Estimates, from a fitted model

Columns: ML-estimated thermal conductivity [W/(m K)]; ML-estimated melting point [K]; ML-estimated bulk modulus B [GPa]; ML-estimated Debye temperature [kelvins]
Ca2 Cr1 O5 3.00 1400 62 410
ZrNiSn₀.₈₅Sb₀.₁₅ 6.6 1700 125 377
As4 Mg3 O12 Te1 2.43 1100 61 374
Br7 Sr1 Ta1 0.58 720 14.0 121
Cs3 Nb6 Nd3 O23 Si1 1.00 1700 93 367
Sr₈Ga₂₃.₃₉Si₂₂.₆₁ 5.01 1000 67 362
Mg2 Rb1 Sb2 2.31 1200 25.5 209
KAg9Te5 0.211 1100 43.8 138